Predictions of a model fitted to DFT for possibly hypothetical materials (not simulated directly):

Crystal, Symmetry, Functional, Workfunction [eV]
CuMnHfSe₄(211) surface, Imma, ML-DFT (r2SCAN), 5.37